crystal	space group	functional	result
monoclinic Mg2O4Zr	C2/m, monoclinic	ML-r2SCAN meta-GGA	phonon contribution to the Helmholtz free energy (T = 100 K) 70.2 meV/atom
rhombohedral NP3S3Y8	R-3m, rhombohedral	ML-r2SCAN meta-GGA	DOS(E_F) 0.408 per eV per atom
R-3c AlF3(01-12) on P41212 SiO2(100)	-	ML-r2SCAN+rVV10 with HSE06 band edges	ΔE_c (AlF3 relative to SiO2) 0.65 eV
cubic AsK3Se4	I-43m, cubic	ML-r2SCAN+rVV10 shifted to the HSE06 gap	long-wavelength refractive index 2.16